Output of a DFT surrogate.

ML-r2SCAN+D3 predicts that amorphous As24Ge10Te45Se21 (remark: a learned potential made the glass) has an estimated E<sub>g</sub> (without band tails) of 1.2 eV.
ML-r2SCAN predicts that monoclinic K<sub>3</sub>NpO<sub>4</sub>(OH)<sub>2</sub>·3H<sub>2</sub>O (space group C2/c) has an ε<sub>∞</sub> of 2.7.
ML-r2SCAN predicts that orthorhombic HfZrAg<sub>2</sub>Al (space group Amm2) has an estimated band gap E<sub>g</sub> of 0.0 eV.
ML-r2SCAN predicts that amorphous Si72Al12Ca10B6 oxide (remark: a learned potential made the glass) has a static k value of 5.0.
ML-r2SCAN with HSE06 band edges predicts that Mn replacing Ge in orthorhombic TiGe<sub>2</sub>O<sub>6</sub> (space group Pnnm) (remark: further charges may be stable) has a (0/−) acceptor level above the valence band of 2.8 eV.
ML-r2SCAN with HSE06 band edges gives WIr on α-Ga2O3(0001) (remark: this method failed a lab check) a φ<sub>Bn</sub> of 1.0 eV.
ML-r2SCAN predicts that monoclinic RaMn<sub>2</sub>O<sub>5</sub> (space group C2/c) (remark: without LO-TO splitting) has a highest-frequency Γ mode without LO–TO splitting of 729 1/cm.
ML-r2SCAN+U gives the (11-20) surface of Sr4CrO6 (space group R-3c) (from the bulk band edges) an ionization potential of 2.9 eV.
ML-r2SCAN+rVV10, quasi-harmonic to first order gives trigonal BaNb<sub>4</sub>Bi<sub>2</sub>Pd<sub>2</sub>Ru<sub>3</sub> (space group P3m1) a direction-averaged linear expansion coefficient α<sub>L</sub>(300 K) computed with the r2SCAN functional of 8 ×10⁻⁶ K⁻¹.
ML-HSE06 predicts that amorphous Si38Mg35Ti27 oxynitride with 17% N (remark: a learned potential made the glass) has an estimated bandgap with tail states of 3.5 eV.
ML-r2SCAN+rVV10 predicts that a neutral missing S atom in monoclinic Hg<sub>4</sub>SiS<sub>6</sub> (space group Cc) (S-rich) has an E<sub>form</sub> of 1.3 eV.
ML-r2SCAN+rVV10 with HSE06 band edges gives the interface between Sb (0001) and Sc<sub>2</sub>Si<sub>2</sub>O<sub>7</sub> (110) (thortveitite structure) a φ<sub>Bn</sub> of 2.3 eV.
ML-r2SCAN predicts that orthorhombic BaMgO<sub>2</sub> (space group Cmcm) (at 300 kelvin) has a k<sub>L</sub> (no isotope scattering) of 6 W/(m K).
ML-r2SCAN gives orthorhombic PbAu<sub>3</sub>Ga<sub>2</sub> (space group Cmmm) an incompressibility of 86 GPa.
ML-r2SCAN gives the HfGa<sub>3</sub>/ZnS (001) contact an interfacial energy γ of 0.5 J m-2.
ML-r2SCAN+rVV10 gives the interface between Mo (110) and Ca-terminated CaTiO<sub>3</sub> (010) (orthorhombic perovskite structure) (remark: this method failed a lab check) an ideal work of separation of 1.3 J m-2.
ML-PBEsol gives the orthorhombic GdNi<sub>2</sub>Ga (101) surface (space group Pnma) a surface energy σ of 1.4 J m-2.
an ML model of the study of a defect (r2SCAN+rVV10, against HSE06's band edges) predicts that Cu replacing Bi in trigonal Bi<sub>4</sub>As<sub>2</sub>Se<sub>3</sub> (space group P-3m1) (remark: further charges may be stable) has a formation energy of the defect with the Fermi level at mid-gap, under growth conditions that favour it of 1.0 eV.
ML-HSE06, on the structure from r2SCAN+U gives MnSO4 (space group Cc) an ε<sub>∞</sub> of 2.6.
an ML model of a dielectric-dependent hybrid + SOC gives the PbTiO<sub>3</sub>/Ba<sub>0.5</sub>Pb<sub>0.5</sub>Sn<sub>0.5</sub>Ti<sub>0.5</sub>O<sub>3</sub> heterojunction, pseudomorphic on LaScO<sub>3</sub>(001) (remark: this method failed a lab check) a valence band step from Ba<sub>0.5</sub>Pb<sub>0.5</sub>Sn<sub>0.5</sub>Ti<sub>0.5</sub>O<sub>3</sub> to PbTiO<sub>3</sub> of 0.7 eV.
ML-r2SCAN+rVV10 predicts that Nb (110) (Im-3m) deposited on AgYTe<sub>2</sub> (001) (P-42<sub>1</sub>m) (remark: this method failed a lab check) has an ideal work of separation of 1.8 J m-2.
ML-r2SCAN+rVV10 predicts that Nb<sub>3</sub>Pt (100) (Pm-3n) deposited on GeO<sub>2</sub> (100) (P4<sub>2</sub>/mnm) (remark: this method failed a lab check) has an ideal work of separation of 3.3 J m-2.
ML-r2SCAN+rVV10 gives amorphous Al87Nb13 oxide (remark: a learned potential made the glass) a mass per unit volume of 3.5 g/cm³.
ML-r2SCAN on a learned potential's paths predicts that migration of the Sn vacancy in hexagonal HfSnC<sub>6</sub> (space group P6<sub>3</sub>mc) (ion charge: 2, path: the easiest) has an E<sub>mig</sub> of 1.0 eV.